compound  symmetry  system  functional  remark  result
Bi3Y8SbTe4  R-3m, no. 166  -  ML-r2SCAN+rVV10  -  formation enthalpy -1.42 eV/atom
SnSrO3  C2/c, no. 15  Sn_{i} migration, ion charge: 2, path: the easiest  ML-HSE06 on a learned potential's paths  -  activation energy for migration 0.87 eV
NpLa2Rb3S6  C2/m, no. 12  -  ML-r2SCAN+rVV10  -  predicted band gap 1.12 eV
Pd7Ni3  C2/m, no. 12  neutral vacancy on the nickel sublattice (V_{Ni}), Ni-rich conditions  ML-r2SCAN  -  E_form 1.03 eV
a-Ge39.4O24.2N36.4  -  -  ML-r2SCAN with HSE06's shift  a learned potential made the glass; this method failed a lab check  predicted Tauc band gap 3.18 eV
Rh3Sn4Sr3S  C2/m, no. 12  -  ML-HSE06  -  predicted band gap 0.00 eV
In0.375Ga0.625As0.75P0.25/In0.3125Ga0.6875P on AlP(001)  -  -  ML-HSE06 with spin–orbit coupling  this method failed a lab check  conduction band lineup (In0.3125Ga0.6875P measured from In0.375Ga0.625As0.75P0.25) 0.31 eV
SnCdP2 (110) surface  I-42d, no. 122  -  an ML model of the study of adsorption in HSE06 (starting from r2SCAN+rVV10's structures)  -  HSE06 ΔE_ads(S) -0.05 eV
Rh with Br in solid solution (600 K)  -  -  ML-r2SCAN  -  ΔG_seg at grain boundaries -1.40 eV
WTmO4Cl (001) surface  C2/m, no. 12  -  ML-RPBE  -  ΔE_OH* (RPBE) 2.05 eV
RaHfO3  P21/c  -  ML-r2SCAN+U  -  conduction-band effective mass 0.53 m_0
Ba2ErBiO6  C2/m  Sn on Bi's site  an ML model of the study of a defect (r2SCAN, against HSE06's band edges)  further charges may be stable  defect formation energy (DFE) with E_F at the center of the band gap, under defect-favoring growth conditions 0.04 eV
α-In2Se3 monolayer (octahedral In down) supported on ZrSiS  -  -  ML-r2SCAN+rVV10  -  ideal work of separation (unrelaxed) 0.33 J m-2
ZrYGe2 (110) surface  Pbcm, no. 57  -  ML-r2SCAN  -  H adsorption energy (r2SCAN) -0.43 eV
SnIn2CdP4  I-42m, no. 121  neutral vacancy on the indium sublattice (V_{In}), In-rich conditions  ML-r2SCAN  -  E_form 4.00 eV
a-Zr20.1Al10.4La6Si3.6O35.3N24.5  -  -  ML-r2SCAN with HSE06's shift  a learned potential made the glass; this method failed a lab check  predicted Tauc band gap 3.51 eV
amorphous magnesium titanium silicon oxide (Mg0.49Ti0.49Si0.02O1.51)  -  -  an ML model of a learned potential  -  specific mass 3.87 g/cm^3
P4/nmm LaSF(001) on Fm-3m CsF(100)  -  -  ML-r2SCAN+rVV10 with HSE06 band edges  -  valence band lineup (LaSF measured from CsF) 0.98 eV
Sr2GaTaO6  I4/m  -  ML-r2SCANh  -  ion-clamped dielectric constant 4.03
VSn2 on 6H-SiC(000-1)  -  -  ML-r2SCAN with HSE06 band edges  this method failed a lab check  Schottky barrier height for electrons 1.58 eV
Immm CsS(011) on Pn-3m Cu2O(111)  -  -  ML-r2SCAN+rVV10 with HSE06 band edges  -  valence band lineup (CsS measured from Cu2O) -0.31 eV
CuAlO2(10-10) [P63/mmc]/NdS2(100) [P21/c] interface  -  -  ML-r2SCAN+rVV10 with HSE06 band edges  4f levels left out  valence band lineup (CuAlO2 measured from NdS2) -0.47 eV
Pt(001) on VB(111) (CrB structure)  -  -  ML-r2SCAN+rVV10  this method failed a lab check  reversible work per unit area to separate the interface into two free surfaces 5.03 J m-2
Rh  Fm-3m, no. 225  isolated Ni impurity  ML-r2SCAN  -  E_sol relative to the pure solute element 0.16 eV